ML-r2SCAN meta-GGA gives Y17Mg4AlTlIr4 (space group R3m) a plasma energy of 1.3 eV.
ML-r2SCAN meta-GGA gives orthorhombic Mg-Ga-Sn compound Mg7Ga4Sn9 (space group Fmm2) a plasma energy of 5.6 eV.
ML-r2SCAN meta-GGA predicts that hexagonal rhodium platinum zinc germanide (RhPtZn4Ge2) (space group P-6m2) has a plasma energy of 5.1 eV.
ML-r2SCAN meta-GGA gives Y2IrPtIn4 (space group Amm2) a plasma energy of 4.0 eV.
ML-r2SCAN meta-GGA gives tetragonal Ba-Ti-Cu-Ir compound Ba5Ti6CuIr3 (space group P4/mmm) a plasma energy of 2.1 eV.
ML-r2SCAN meta-GGA predicts that orthorhombic La-Pd-Au compound La4PdAu (space group Cmce) has a plasma energy of 2.4 eV.
ML-r2SCAN meta-GGA gives tetragonal Li-Zn-Nb compound Li9ZnNb2 (space group P4/mmm) a plasma energy of 3.5 eV.
ML-r2SCAN meta-GGA predicts that tetragonal Hf-Ru-Rh compound Hf5Ru4Rh (space group P4/mmm) has a plasma energy of 3.9 eV.
ML-r2SCAN meta-GGA gives rhombohedral Ba-Y-Ca compound Ba3Y3Ca (space group R-3m) a plasma energy of 1.4 eV.
ML-r2SCAN meta-GGA predicts that monoclinic Sr-Zr-Fe compound SrZrFe10 (space group Cm) has a plasma energy of 3.1 eV.
ML-r2SCAN+rVV10 predicts that monoclinic Ca-Rh-Pd compound Ca12RhPd5 (space group C2/m) has a plasma energy of 2.7 eV.
ML-r2SCAN meta-GGA gives Mg8RuZn2 (space group C2/m) a plasma energy of 4.6 eV.
ML-r2SCAN meta-GGA predicts that trigonal niobium ruthenium boride (NbRu15B24) (space group P3m1) has a plasma energy of 3.5 eV.
ML-r2SCAN+rVV10 predicts that hexagonal K-Ti-Bi compound KTi3Bi5 (space group P6/mmm) has a plasma energy of 3.0 eV.
ML-r2SCAN meta-GGA gives cubic nickel palladium telluride (Ni5PdTe8) (space group F-43m) a plasma energy of 3.5 eV.
ML-r2SCAN meta-GGA predicts that cubic Sc-Rh-Pd compound Sc2RhPd (space group Fm-3m) has a plasma energy of 6.0 eV.
ML-r2SCAN+rVV10 gives monoclinic scandium zinc nickel sulfide (Sc14Zn9Ni2S3) (space group C2/m) a plasma energy of 2.0 eV.
ML-r2SCAN meta-GGA predicts that tetragonal silver indium fluoride (AgIn4F12) (space group I4/mmm) has a plasma energy of 2.5 eV.
ML-r2SCAN meta-GGA predicts that Pr3Ni4Ge4 (space group Immm) has a plasma energy of 3.3 eV.
ML-r2SCAN meta-GGA gives monoclinic Sc-Pd-Zn compound ScPd3Zn9 (space group C2/m) a plasma energy of 4.6 eV.
ML-r2SCAN meta-GGA predicts that Y5CoAl4 (space group P4/mmm) has a plasma energy of 3.0 eV.
ML-r2SCAN meta-GGA predicts that monoclinic Ni-Pd-Ru-Pt compound Ni27Pd6Ru6Pt (space group C2/m) has a plasma energy of 3.6 eV.
ML-r2SCAN meta-GGA gives orthorhombic Lu-Ir-Ga compound LuIrGa (space group Pnma) a plasma energy of 3.9 eV.
ML-r2SCAN meta-GGA predicts that tetragonal Hf-Ir-Al compound HfIrAl5 (space group P4/mmm) has a plasma energy of 5.3 eV.